crystal & symmetry & method & result \\
\hline
Ba2GeO3 & P21/m & ML-HSE & electronic permittivity 4.03 \\
CuIn3Si2Te2 & R-3m & ML-r²SCAN & electronic permittivity by r2SCAN 15.4 \\
Ba3SrWO6 & R-3c & ML-r²SCAN & electronic permittivity 4.68 \\
YTm6Sn2P7Se12S6 & P1 & ML-HSE & electronic permittivity 7.93 \\
Ba2GaSbO & P21 & ML-HSE & electronic permittivity 8.9 \\
BaScTe2F & P4/mmm & ML-r²SCAN and r²SCAN+rVV10 & electronic permittivity 7.65 \\
LuBiAs2N2 & P21/c & ML-r²SCAN & electronic permittivity 13.8 \\
K3LiW2O8 & P-3m1 & ML-HSE & electronic permittivity 2.66 \\